According to ML-r2SCAN with HSE06 band edges, W on the As site in tetragonal AgCu2AsS4 [I-42m, #121] (remark: further charges may be stable) has a (0/+) defect level above the top of the valence band of 0.94 eV.
At the ML-r2SCANh level, monoclinic PbMg(SO4)2 [C2/m, #12] shows a static relative permittivity of 14.8.